Estimates for ideal, clean interfaces

At the estimated r2SCAN+rVV10 level, Ti$_2$O(10$\bar{1}$0) deposited on Ag$_2$SO$_4$(001) (remark: this method failed a lab check: work of separation) shows a work of separation of 3.41 J/m².

At the estimated r2SCAN+rVV10 level, CuPd(110) on rhenium diboride-structured ReB$_2$(11$\bar{2}$0) (remark: this method has passed no lab check, and failed one on pairs that react) shows a work of separation of 4.3 J/m².

At the estimated r2SCAN+rVV10 level, Hf$_5$Si$_3$(10$\bar{1}$0) deposited on RbPrSe$_2$(10$\bar{1}$4) (remark: this method failed a lab check: work of separation) shows a work of separation of 1.42 J/m².

At the estimated r2SCAN+rVV10 level, Tb(0001) deposited on Pd$_2$Si(0001) shows a work of separation of 3.78 J/m².

According to estimated r2SCAN+rVV10, Pnma PdSi(011) on Fm-3m Ir(111) has a work of separation of 3.76 J/m².

According to estimated r2SCAN+rVV10, CuAu$_3$(100) deposited on Pt(111) has a work of separation of 3.57 J/m².

According to estimated r2SCAN+rVV10, Pnma TiSi(110) on Pm-3m CsBr(110) (remark: this method failed a lab check: work of separation) has a work of separation of 0.58 J/m².

According to estimated r2SCAN+rVV10, Gd$_2$BiO$_2$(001) deposited on SrTl(110) has a work of separation of 1.89 J/m².

At the estimated r2SCAN+rVV10 level, V(110) on rhenium diboride-structured ReB$_2$(11$\bar{2}$0) (remark: this method has passed no lab check, and failed one on pairs that react) shows a work of separation of 6.09 J/m².

According to estimated r2SCAN+rVV10, NbGa$_3$(101) deposited on Pt$_2$Te$_3$(0001) has a work of separation of 1.26 J/m².

At the estimated r2SCAN+rVV10 level, Zr(0001) deposited on KTaO$_3$(110) (remark: this method failed a lab check: work of separation) shows a work of separation of 2.4 J/m².

At the estimated r2SCAN+rVV10 level, ZrSi(001) deposited on SrO(100) (remark: this method failed a lab check: work of separation) shows a work of separation of 1.11 J/m².

According to estimated r2SCAN+rVV10, Pnma MoGe2(101) on P-31m CaSb2O6(10-12) (remark: this method failed a lab check: work of separation) has a work of separation of 1.76 J/m².

According to estimated r2SCAN+rVV10, Nb(110) deposited on Ta$_5$Si$_3$(110) has a work of separation of 4.41 J/m².

According to estimated r2SCAN+rVV10, Fm-3m TiC(100) on Fm-3m PaN(111) has a work of separation of 3.48 J/m².

At the estimated r2SCAN+rVV10 level, ZnCr$_2$O$_4$(100) deposited on CuCrO$_2$(1$\bar{1}$02) shows a work of separation of 1.47 J/m².

At the estimated r2SCAN+rVV10 level, R-3m Ge4As2Te7(0001) on P63mc CuI(0001)B shows a work of separation of 0.23 J/m².

According to estimated r2SCAN+rVV10, TmIn$_3$(110) deposited on SrGa$_4$O$_7$(001) (remark: this method failed a lab check: work of separation) has a work of separation of 2.08 J/m².

At the estimated r2SCAN+rVV10 level, Ti(0001) deposited on AlAs(110) (remark: this method failed a lab check: work of separation) shows a work of separation of 2.55 J/m².

At the estimated r2SCAN+rVV10 level, Ni$_3$Si(111) deposited on CaMg$_2$Sb$_2$(0001) (remark: this method failed a lab check: work of separation) shows a work of separation of 1.81 J/m².

According to estimated r2SCAN+rVV10, V$_5$Si$_3$(110) deposited on Ru(0001) has a work of separation of 5.68 J/m².

At the estimated r2SCAN+rVV10 level, Cu3Au(111) on BaF2(110) (fluorite structure) (remark: this method failed a lab check: a work of adhesion's change between two substrates) shows a work of separation of 0.41 J/m².

According to estimated r2SCAN+rVV10, AgAlSe$_2$(101) deposited on PtGeSe(010) has a work of separation of 0.63 J/m².

At the estimated r2SCAN+rVV10 level, FeAl$_6$(100) deposited on TiH$_2$(112) shows a work of separation of 1.98 J/m².

According to estimated r2SCAN+rVV10, Mo$_2$GaC(0001) deposited on Ta$_2$C(10$\bar{1}$0) has a work of separation of 6.02 J/m².

At the estimated r2SCAN+rVV10 level, Ta$_2$N(11$\bar{2}$$\bar{1}$) deposited on Mg(0001) shows a work of separation of 2.5 J/m².

At the estimated r2SCAN+rVV10 level, Ag$_2$F(10$\bar{1}$0) deposited on LaOF(100) (remark: this method failed a lab check: work of separation) shows a work of separation of 1.32 J/m².

According to estimated r2SCAN+rVV10, Ti$_5$Te$_4$(110) deposited on VB$_2$(10$\bar{1}$2) has a work of separation of 1.9 J/m².

At the estimated r2SCAN+rVV10 level, KLaS$_2$(10$\bar{1}$4) deposited on SrTiO$_3$(100) shows a work of separation of 0.81 J/m².

At the estimated r2SCAN+rVV10 level, WC(11$\bar{2}$0) deposited on hexagonal NbN(10$\bar{1}$0) shows a work of separation of 3.32 J/m².

At the estimated r2SCAN+rVV10 level, SiO$_2$(100) (I$\bar{4}$2d) deposited on CuCl(100) shows a work of separation of 1.63 J/m².

According to estimated r2SCAN+rVV10, YbHg(100) deposited on KI(110) (remark: this method failed a lab check: work of separation) has a work of separation of 0.45 J/m².